CuMnPtO4 [Imma] by ML-HSE06 => estimated E<sub>gap</sub> 0.93 eV
Zn<sub>8</sub>GeSi<sub>7</sub>Sb<sub>16</sub> [I-4, no. 82], (101) face by ML-r2SCAN => γ<sub>surf</sub> 0.65 J m-2
amorphous Eu<sub>0.8</sub>B<sub>0.2</sub>O<sub>1.5</sub>/1L-WS<sub>2</sub> gate stack by ML-r2SCAN with hybrid band edges (remark: a learned potential made the glass; this method failed a lab check) => conduction band offset (CBO, Eu<sub>0.8</sub>B<sub>0.2</sub>O<sub>1.5</sub> minus WS<sub>2</sub>) 2.38 eV
ZnGa2Se3S [P1], at 300 K by ML-r2SCAN+rVV10 => lattice thermal conductivity without isotope scattering 10.1 W/m-K
ZnO (000-1) contacted by ScRu by ML-r2SCAN with HSE06 band edges (remark: this method failed a lab check) => φ<sub>Bn</sub> -0.09 eV
Li<sub>2</sub>NiMn<sub>3</sub>O<sub>8</sub> (lithium nickel manganese oxide) [R-3m, no. 166] by ML-r2SCAN+U (remark: without LO-TO splitting) => top zone-centre optical mode 677 cm⁻¹
InGaAs<sub>2</sub> (001) contacted by CrB<sub>2</sub> by ML-r2SCAN with HSE06 band edges (remark: this method failed a lab check) => φ<sub>Bn</sub> -0.09 eV
BaNiF<sub>6</sub> (11-20) (R-3m) covered by ScAl<sub>3</sub> (100) (Pm-3m) by ML-r2SCAN+rVV10 with HSE06 band edges (remark: this method failed a lab check) => φ<sub>Bn</sub> 0.48 eV
Na<sub>2</sub>BaCaBr<sub>6</sub> (sodium barium calcium bromide) [R3, no. 146] by ML-r2SCAN+rVV10 => incompressibility 21.7 GPa
a-IGZO (Zn:Ga:In = 66:22:12) by ML-r2SCAN (remark: a learned potential made the glass) => total dielectric constant (electronic + ionic) 12.7
BaAlF5 [C2/c], F vacancy, in the growth that favours it most by ML-r2SCAN with HSE06 band edges (remark: further charges may be stable) => midgap formation energy -0.97 eV
LuTaO<sub>4</sub> (lutetium tantalum oxide) [P2/c, no. 13], Mo at the Ta position (Mo<sub>Ta</sub>) by ML-HSE06 (remark: further charges may be stable) => (0/1-) defect level above the top of the valence band 4.05 eV
RbKOsF6 [Pm], Te on F's site by ML-HSE06 (remark: further charges may be stable) => (1+/0) defect level above the top of the valence band 1.20 eV
Ca<sub>4</sub>ZrTa<sub>3</sub>O<sub>8</sub> (calcium zirconium tantalum oxide) [P6<sub>3</sub>/mmc, no. 194] by ML-r2SCAN+U (remark: without LO-TO splitting) => top zone-centre optical mode 665 cm⁻¹
a-AlSiBON (27.6 at.% Al, 10.8 at.% Si, 4.8 at.% B, 30.1 at.% O and 26.7 at.% N) by ML-r2SCAN (remark: a learned potential made the glass) => total dielectric constant (electronic + ionic) 8.4
CsHg<sub>2</sub>H<sub>5</sub> (cesium mercury hydride) [P4<sub>1</sub>32, no. 213] by ML-HSE06 => estimated E<sub>gap</sub> 3.10 eV
InGaSb<sub>2</sub> (001) (P-4m2) [zincblende (100)] covered by V<sub>5</sub>Si<sub>3</sub> (110) (I4/mcm) by ML-r2SCAN+rVV10 with HSE06 band edges (remark: this method failed a lab check) => φ<sub>Bn</sub> 0.11 eV
Au (110) (Fm-3m)/Sr<sub>2</sub>B<sub>2</sub>O<sub>5</sub> (100) (P2<sub>1</sub>/c) interface, lattice match 3 by ML-r2SCAN+rVV10 (remark: this method failed a lab check) => interfacial work of separation 0.82 J m-2
K<sub>2</sub>Al<sub>2</sub>TeS<sub>3</sub> [C2, no. 5], Tm at the Al position (Tm<sub>Al</sub>) by ML-r2SCAN with HSE06 band edges (remark: further charges may be stable; 4f levels left out) => (0/1-) defect level above the top of the valence band 3.69 eV
amorphous Si80H15N5 at 2.330 g/cm³ by ML-r2SCAN (remark: a learned potential made the glass) => total dielectric constant (electronic + ionic) 15.7
C<sub>7</sub>Sc<sub>8</sub>CuAs<sub>4</sub>S<sub>2</sub> [P-1, no. 2] by ML-HSE06 => estimated E<sub>gap</sub> 0.00 eV
a-As-Te-In (42 at.% Te and 11 at.% In, balance As) by ML-r2SCAN+rVV10 (remark: a learned potential made the glass) => Young modulus 23.3 GPa
Tl<sub>3</sub>Pm<sub>2</sub>SmTe<sub>6</sub> (thallium promethium samarium telluride) [C2/m, no. 12], Sm–Pm exchange defect, charge: 0 by ML-r2SCAN+rVV10 => formation energy of a pair of neighbouring anti-site defects -0.02 eV
amorphous SiO<sub>2</sub>/HfO<sub>2</sub> stack with an oxide layer whose cations are 75% indium and 25% polonium by ML-r2SCAN (remark: a learned potential made the glass; this method failed a lab check; the HfO2 is largely crystalline) => threshold voltage shift -0.438 V
GeSn<sub>3</sub>S<sub>8</sub> [P-4, no. 81] by ML-r2SCAN+rVV10, quasi-harmonic to first order => mean linear thermal expansion coefficient at 300 K from r2SCAN 10.4 ppm/°C
TiVPd [P4/nmm], (101) surface by ML-r2SCAN => γ<sub>surf</sub> 2.23 J m-2
MoS<sub>2</sub> (0001) (P6<sub>3</sub>/mmc) covered by Nb<sub>6</sub>C<sub>5</sub> (021) (C2/m) by ML-r2SCAN+rVV10 with HSE06 band edges (remark: this method failed a lab check) => φ<sub>Bn</sub> 0.48 eV
Sr8Zn12Te5O15 [C2/c] by ML-r2SCAN and r2SCAN+rVV10 => low-frequency dielectric constant 13.8
MgCN<sub>2</sub> (01-12) (R-3m) covered by Mo<sub>3</sub>Ga (110) (Pm-3n) by ML-r2SCAN+rVV10 with HSE06 band edges (remark: this method failed a lab check) => φ<sub>Bn</sub> 1.82 eV
intermetallic PdPt<sub>3</sub>Pb<sub>4</sub> [P2<sub>1</sub>/m, no. 11], (11-3) face by an ML model of the study of adsorption in HSE06+D4 (starting from r2SCAN's structures) => fluorine adsorption energy E<sub>ads</sub> at the HSE06-D4 level 0.03 eV
crystalline W3Mg on amorphous Al2O3 by ML-r2SCAN (remark: a learned potential made the glass) => work of separation with slabs frozen at the interface geometry 2.76 J m-2
Ba<sub>8</sub>Sr<sub>4</sub>Ca<sub>4</sub>Zn<sub>2</sub>In [Immm, no. 71] by ML-r2SCAN => incompressibility 12.9 GPa